A fitted model's guesses for known or invented materials (not first-principles results)

We ran ML-r2SCAN+U on CuMnAu2O6 (C2/c) and found that its energy of formation is -0.73 eV/atom.

When tetragonal calcium tungstate (001) covered by orthorhombic zirconium monogermanide (110) is calculated with ML-r2SCAN+rVV10 with HSE06 band edges (remark: this method failed a lab check), the electron barrier is 0.79 eV.